Estimates for ideal, clean interfaces

With ML-predicted r2SCAN+rVV10, we obtain for the cubic CsPbF₃(100)/rhombohedral Ga₂O₃(101̄1) interface a work of interfacial separation of 1.2 J m-2.
With ML-predicted r2SCAN+rVV10, we obtain for K(110) on PbF2(111) (fluorite structure) (remark: this method failed a lab check: a work of adhesion's change between two substrates) a work of separation (WoS) of 0.6 J m-2.
With ML-predicted r2SCAN+rVV10, we obtain for the orthorhombic YGe(010)/hexagonal NiAs(101̄1) interface a work of interfacial separation of 2.5 J m-2.
With ML-predicted r2SCAN+rVV10, we obtain for the cubic VIr₃(111)/hexagonal La₁₀Si₈O₃(101̄0) interface a work of interfacial separation of 3.4 J m-2.
Calculations on the cubic CaS(100)/tetragonal Pb₂ZrTiO₆(100) [perovskite (110)] interface with ML-predicted r2SCAN+rVV10 yield a work of interfacial separation of 0.9 J m-2.
Calculations on P63/mcm Zr5Ge3(10-10) on I4/mmm TiGa3(001) with ML-predicted r2SCAN+rVV10 yield a work of interfacial separation of 3.4 J m-2.
With ML-predicted r2SCAN+rVV10, we obtain for the hexagonal Tc(101̄0)/tetragonal Cr₅B₃(001) interface a work of interfacial separation of 5.9 J m-2.
Calculations on the trigonal BaMg₂As₂(0001)/cubic NaCl(110) interface with ML-predicted r2SCAN+rVV10 yield a work of interfacial separation of 0.5 J m-2.
With ML-predicted r2SCAN+rVV10, we obtain for Zr(0001) on MoO3(100) (molybdite structure) (remark: this method failed a lab check: a work of adhesion's change between two substrates) a work of separation (WoS) of 4.9 J m-2.
Calculations on the cubic SmRh(111)/tetragonal Mo₂N(001) interface with ML-predicted r2SCAN+rVV10 yield a work of interfacial separation of 3.2 J m-2.
With ML-predicted r2SCAN+rVV10, we obtain for the cubic HoHg(110)/TaN(112̄0) (P6̄m2) interface a work of interfacial separation of 3.4 J m-2.
Calculations on P63/mmc Ti(0001) on I41md TaP(103) with ML-predicted r2SCAN+rVV10 yield a work of interfacial separation of 4.3 J m-2.